Surrogate-model predictions

formula & functional & work of separation (WoS) [J/m²] \\
\hline
P63/mmc technetium (10-10)/P63/mmc niobium gallium carbide (0001) junction & estimated r2SCAN+rVV10 & 5.4 \\